Estimates for ideal, clean interfaces

| compound | method | remark | result |
|---|---|---|---|
| cubic TbHg(100)/fcc Pt(100) interface | estimated r2SCAN+rVV10 | - | work per unit area to separate the interface into two free surfaces 5.04 J m-2 |
| cubic YbHg(100)/cubic LaTe(100) interface | estimated r2SCAN+rVV10 | - | work per unit area to separate the interface into two free surfaces 1.23 J m-2 |
| Fd-3m Ge(100) on P4/nmm LaCuOSe(101) | estimated r2SCAN+rVV10 | - | work per unit area to separate the interface into two free surfaces 0.98 J m-2 |
| monoclinic Pt<sub>5</sub>Se<sub>4</sub>(001)/cubic BaS(100) interface | estimated r2SCAN+rVV10 | this method failed a lab check: work of separation | work per unit area to separate the interface into two free surfaces 0.82 J m-2 |
| Pm-3m SrMg(111) on Fm-3m Pd(111) | estimated r2SCAN+rVV10 | - | work per unit area to separate the interface into two free surfaces 3.38 J m-2 |
| Pm-3m TmIn3(100) on P-3m1 Ni2In3(01-11) | estimated r2SCAN+rVV10 | - | work per unit area to separate the interface into two free surfaces 1.84 J m-2 |
| CuPd(110) on VSi2(11−21) (C40 structure) | estimated r2SCAN+rVV10 | this method has passed no lab check, and failed one on pairs that react | reversible work per unit area to separate the interface into two free surfaces 3.52 J m-2 |
| Tl(0001) on Na2O(110) (antifluorite structure) | estimated r2SCAN+rVV10 | this method failed a lab check: a work of adhesion's change between two substrates | reversible work per unit area to separate the interface into two free surfaces 0.81 J m-2 |
| trigonal ZrTe<sub>2</sub>(0001)/hexagonal La(0001) interface | estimated r2SCAN+rVV10 | - | work per unit area to separate the interface into two free surfaces 1.89 J m-2 |
| Ti(0001)/Ta<sub>2</sub>O<sub>5</sub>(100) | estimated r2SCAN+rVV10 | this method failed a lab check: a work of adhesion's change between two substrates | reversible work per unit area to separate the interface into two free surfaces 3.37 J m-2 |
| B2 HoRh(110)/hexagonal VB<sub>2</sub>(10-11) interface | estimated r2SCAN+rVV10 | - | work per unit area to separate the interface into two free surfaces 3.3 J m-2 |
| cubic TiNiSn(110)/cubic GeTe(110) interface | estimated r2SCAN+rVV10 | - | work per unit area to separate the interface into two free surfaces 2.2 J m-2 |
| P63/mmc Ti2AlC(0001) on C2/c Ta6S(10-1) | estimated r2SCAN+rVV10 | - | work per unit area to separate the interface into two free surfaces 4.03 J m-2 |
| C15 ScNi<sub>2</sub>(100)/cubic InSb(100) interface | estimated r2SCAN+rVV10 | this method failed a lab check: work of separation | work per unit area to separate the interface into two free surfaces 2.66 J m-2 |
| rhombohedral NaYS<sub>2</sub>(10-14)/orthorhombic KNbO<sub>3</sub>(100) interface | estimated r2SCAN+rVV10 | - | work per unit area to separate the interface into two free surfaces 0.46 J m-2 |
| CuGaSe₂(110) [I4̄2d]/LaCrO₃(100) [Pnma] | estimated r2SCAN+rVV10 | - | work per unit area to separate the interface into two free surfaces 1.38 J m-2 |
| Heusler Co<sub>2</sub>MnSn(100)/cubic HoTl(100) interface | estimated r2SCAN+rVV10 | - | work per unit area to separate the interface into two free surfaces 3.77 J m-2 |
| tetragonal Nb<sub>5</sub>Si<sub>3</sub>(100)/cubic RbBr(100) interface | estimated r2SCAN+rVV10 | this method failed a lab check: work of separation | work per unit area to separate the interface into two free surfaces 0.65 J m-2 |
| cubic HfW<sub>2</sub>(100)/hexagonal Nb<sub>2</sub>AlC(0001) interface | estimated r2SCAN+rVV10 | - | work per unit area to separate the interface into two free surfaces 4.98 J m-2 |
| P63/mmc Tc(0001) on Pnma MoGe2(001) | estimated r2SCAN+rVV10 | - | work per unit area to separate the interface into two free surfaces 4.01 J m-2 |
| hexagonal ScAl<sub>3</sub>C<sub>3</sub>(0001)/hexagonal WSe<sub>2</sub>(0001) interface | estimated r2SCAN+rVV10 | - | work per unit area to separate the interface into two free surfaces 1.18 J m-2 |
| rhombohedral B<sub>13</sub>C<sub>2</sub>(0001)/hexagonal YCu<sub>5</sub>(0001) interface | estimated r2SCAN+rVV10 | - | work per unit area to separate the interface into two free surfaces 3.55 J m-2 |
| Pm-3m ZrRh3(100) on I4/mmm Sr3Ti2O7(001) | estimated r2SCAN+rVV10 | this method failed a lab check: work of separation | work per unit area to separate the interface into two free surfaces 2.25 J m-2 |
| Im-3m Na(110) on Pm-3m SrMg(110) | estimated r2SCAN+rVV10 | - | work per unit area to separate the interface into two free surfaces 0.69 J m-2 |
| Pm-3m RuAl(100) on P63/mmc LiO(11-20) | estimated r2SCAN+rVV10 | this method failed a lab check: work of separation | work per unit area to separate the interface into two free surfaces 4.18 J m-2 |
| Tl(0001)/TaN-terminated Ta<sub>2</sub>N(10−11) | estimated r2SCAN+rVV10 | this method has passed no lab check, and failed one on pairs that react | reversible work per unit area to separate the interface into two free surfaces 1.43 J m-2 |
| Im-3m Ta(110) on P-3m1 CaZn2P2(10-11) | estimated r2SCAN+rVV10 | this method failed a lab check: work of separation | work per unit area to separate the interface into two free surfaces 2.12 J m-2 |
| TiSi<sub>2</sub>(010) [Fddd]/cubic ScSb(100) interface | estimated r2SCAN+rVV10 | - | work per unit area to separate the interface into two free surfaces 1.54 J m-2 |
| hexagonal Tb(0001)/MoSi2-type TaNi<sub>2</sub>(001) interface | estimated r2SCAN+rVV10 | - | work per unit area to separate the interface into two free surfaces 3.91 J m-2 |
| I4/m Ti4O5(100) on Fm-3m ZrN(100) | estimated r2SCAN+rVV10 | - | work per unit area to separate the interface into two free surfaces 1.77 J m-2 |
| Pm-3m BaSnO3(100) on I4/mmm CaO2(001) | estimated r2SCAN+rVV10 | - | work per unit area to separate the interface into two free surfaces 0.95 J m-2 |
| orthorhombic PtGe(011)/wurtzite-derived Mg<sub>2</sub>PN<sub>3</sub>(100) interface | estimated r2SCAN+rVV10 | this method failed a lab check: work of separation | work per unit area to separate the interface into two free surfaces 1.25 J m-2 |